These calculated values have been blurred a little, so none is exact

approximate HSE06 predicts that the La_Ca-V_F complex in α-CaF2 has a binding energy (positive if they attract) (La_Ca(+1) + v_F(0) → La_Ca–v_F(+1)) of 0.14 eV. approximate HSE06 predicts that the V_Ga defect directly beside a single S atom replacing O in monoclinic Ga2O3 (remark: S_O–v_Ga can rearrange into a lower defect; v_Ga can rearrange into a lower defect) has a charge-conserving binding energy for S_O(0) + v_Ga(-1) → S_O–v_Ga(-1) of 2.2 eV. approximate HSE06 gives a nearest-neighbor pair of an In atom occupying a Ga site and C on the N site in wurtzite GaN (space group P63mc) a binding energy (positive if they attract) (C_N(-1) + In_Ga(0) → C_N–In_Ga(-1)) of -0.14 eV. approximate HSE06 predicts that the silicon vacancy beside a Ge_Si substitution in 4H-SiC (remark: Ge_Si–v_Si can rearrange into a lower defect; v_Si can rearrange into a lower defect) has a pair binding energy at total charge -3 of -0.23 eV. approximate HSE06 predicts that Zr at an Al site paired with a vacancy on the Al site in wurtzite AlN (space group P63mc) (remark: v_Al can rearrange into a lower defect) has a pair binding energy for a Fermi level at the valence band's top of -0.78 eV. approximate HSE06 predicts that a complex of a F_O substitution and substitutional Si on the Hf sublattice in polar orthorhombic HfO2 (remark: some electrons of F_O–Si_Hf(-5) may be the host's own; F_O–Si_Hf(-5) may not be converged; the host may rearrange around F_O–Si_Hf(-5)) has a binding energy of the pair in charge state -5 of 2.04 eV. approximate HSE06 predicts that a single Si atom replacing B and the Be-on-B substitution on neighbouring sites in cubic BAs (space group F-43m) has a binding energy (positive if they attract) (Fermi level at the conduction band's bottom) of 0.28 eV. approximate HSE06 gives a nearest-neighbor pair of Mo on the In site and Al at an In site in bixbyite In2O3 a binding energy (positive if they attract) (between neutral defects) of -0.04 eV. approximate HSE06 predicts that the N_O-Sn_Si complex in quartz (SiO2) (space group P3221) (remark: the host may rearrange around N_O–Sn_Si(+2)) has a binding energy of the pair in charge state +2 of 1.33 eV. approximate HSE06 predicts that a H interstitial next to an extra, interstitial H atom in diamond cubic Si (space group Fd-3m) has a binding energy of the neutral pair of 2.72 eV. approximate HSE06 gives a nearest-neighbor pair of an extra, interstitial O atom and Si substituting for Zr in monoclinic ZrO2 (remark: some electrons of Si_Zr(-2) may be the host's own) a binding energy when E_F lies at the conduction band's bottom of 0.01 eV. approximate HSE06 gives aluminum in place of one germanium atom paired with aluminum substituting for germanium in germanium (remark: Al_Ge–Al_Ge(0) may not be converged) a binding energy (positive if they attract) (Al_Ge(-1) + Al_Ge(-1) + 2 h⁺ → Al_Ge–Al_Ge(0)) of -0.44 eV. approximate HSE06 gives F on O's site next to Si on Ga's site in InGaZnO4 (space group P2/m) (an ordered alloy) a Fermi-level-dependent binding energy at mid-gap of -0.55 eV. approximate HSE06 gives a complex of Te replacing an As atom and a vacant In site in CuAu-I ordered InGaAs2 (space group P-4m2) (an ordered alloy) (remark: v_In can rearrange into a lower defect) a binding energy when E_F lies at mid-gap of 0.98 eV. approximate HSE06 predicts that Ti on Mg's site next to a vacancy of O in rock-salt MgO has a binding energy when E_F lies at the conduction band's bottom of 1.06 eV. approximate HSE06 predicts that a complex of a V_W vacancy and a W vacancy in 2H-WS2 (remark: v_W–v_W(-3) may not be converged) has a pair binding energy at total charge -3 of 1.45 eV. approximate HSE06 predicts that calcium at a lanthanum site next to calcium on the lanthanum site in rhombohedral LaAlO3 has an energy lowering upon pairing, Ca_La(0) + Ca_La(0) → Ca_La–Ca_La(0) of 0.41 eV. approximate HSE06 gives a complex of a single As atom replacing C and a single Be atom replacing C at nearest-neighbour separation in diamond a pair binding energy (As_C(+1) + Be_C(-2) → As_C–Be_C(-1)) of 2.32 eV. approximate HSE06 predicts that S on As's site next to interstitial H in cubic GaAs has a binding energy (positive if they attract) (S_As(+1) + H_i(+1) → S_As–H_i(+2)) of -0.24 eV. approximate HSE06 predicts that B in place of one Si atom paired with a Si vacancy in zinc-blende SiGe (space group F-43m) (an ordered alloy) (remark: B_Si–v_Si(+1) can rearrange into a lower defect; B_Si–v_Si can rearrange into a lower defect; B_Si(-1) can rearrange into a lower defect) has a binding energy (positive if they attract) (B_Si(-1) + v_Si(+1) + h⁺ → B_Si–v_Si(+1)) of 0.34 eV. approximate HSE06 gives Al on the Zn site paired with a Li_Zn substitution in wurtzite ZnO (remark: a level of Li_Zn(0) may be missing; Li_Zn probably holds its hole too weakly here) a neutral-state association energy of 2.94 eV. approximate HSE06 predicts that a complex of Ta on the Hf sublattice and N substituting for O at nearest-neighbour separation in Hf0.5Zr0.5O2 in hafnia's polar orthorhombic form, with Hf and Zr in alternate (001) planes (remark: the host may rearrange around N_O–Ta_Hf(+6); N_O–Ta_Hf(+6) may not be converged; the host may rearrange around N_O(+5); N_O(+5) may not be converged) has a binding energy (positive if they attract) (N_O(+5) + Ta_Hf(+1) → N_O–Ta_Hf(+6)) of -0.34 eV.